In place of calculations or measurements, all entries below give a machine-learned model's estimate of what the named method would yield. Some random noise has been added.

For the binding energy of the complex (positive = bound) for neutral defects of interstitial chlorine complexed with a lanthanum-site vacancy in A-La<sub>2</sub>O<sub>3</sub>, ML-estimated DFT-HSE06 yields about 1.6 eV.
Going by ML-estimated DFT-HSE06, the binding energy for neutral defects (energy cost of separating the pair) for the (Al_Ti + Si_Ti) complex in anatase TiO2 (I4_1/amd, No. 141) should be 0.56 eV.
Within ML-estimated DFT-HSE06, the binding energy Eb (neutral pair from neutral constituents, energy released on pairing) for H on As's site next to interstitial vanadium in zinc-blende GaAs (F-43m) comes to about 2.12 eV.
System: a pair made of a boron substitutional on aluminum and a bromine substitutional on oxygen (BAl–BrO) in alpha-aluminum oxide (R-3c, rhombohedral); functional: ML-estimated DFT-HSE06; binding energy Eb (isolated defects minus complex) for neutral pair from neutral constituents: about 2.0 eV.
In ML-estimated DFT-HSE06, the binding energy (positive if they attract) (between neutral defects) associated with Sb on O's site next to interstitial Ni in tetragonal SrTiO3 (I4/mcm) is 2.7 eV.
If ML-estimated DFT-HSE06 is used for the P(O)-Cr(i) associate in hexagonal La2O3, the resulting Eb (neutral defects, positive means attraction) is 4.4 eV.
Based on ML-estimated DFT-HSE06, the pair binding energy (> 0 is attractive) for neutral pair from neutral constituents for the sulfur-aluminum pair (S_i–Al_i) in cubic scandium sesquioxide (Ia-3) is estimated at 6.0 eV.
Our ML-estimated DFT-HSE06 estimate of the binding energy E_b for neutral pair from neutral constituents (positive = bound) for the Cu–Ta complex (CuZr–TaHf) in monoclinic ordered Hf0.5Zr0.5O2 (Pc, monoclinic, atomically ordered alloy) is about 3.8 eV.
If ML-estimated DFT-HSE06 is used for Sn on Ga's site next to interstitial Zn in zinc-blende GaSb (F-43m), the resulting complex binding energy (neutral pair from neutral constituents, > 0 is attractive) is 0.4 eV.
In the case of Te on F's site next to interstitial C in CaF2 (Fm-3m), the binding energy (positive if they attract) (between neutral defects) from ML-estimated DFT-HSE06 is 2.2 eV.
Estimated binding energy E_b (neutral defects, isolated defects minus complex) for Ni on Mo's site next to interstitial Ta in 2H-MoS2 (P63/mmc) (ML-estimated DFT-HSE06): about 5.1 eV.
ML-estimated DFT-HSE06 | a pair made of carbon-site hydrogen and carbon-site antimony (H_C–Sb_C) in 4H-silicon carbide (P6_3mc) | pair binding energy for neutral defects (isolated defects minus complex) | 3.77 eV
What does ML-estimated DFT-HSE06 give for the binding energy of the complex (neutral defects, positive if bound) of S on N's site next to Zr on B's site in h-BN (P63/mmc)? about 2.7 eV.
We report the ML-estimated DFT-HSE06 binding energy Eb for neutral pair from neutral constituents (positive means attraction) for the (Mo_i + As_Se) complex in cubic ZnSe as 2.7 eV.
ML-estimated DFT-HSE06 complex binding energy (neutral defects, positive if bound) for the chromium–niobium complex (Cr_i–Nb_i) in gallium nitride (GaN): 2.6 eV.
The complex binding energy (energy released on pairing) for neutral defects that ML-estimated DFT-HSE06 assigns to an aluminum dopant on a boron site paired with an indium dopant on a boron site in cubic BAs (F-43m, #216) is 0.31 eV.
The ML-estimated DFT-HSE06 result for the association energy (positive = bound) for neutral pair from neutral constituents of interstitial Fe complexed with Al replacing Zn in cubic zinc selenide is 0.62 eV.
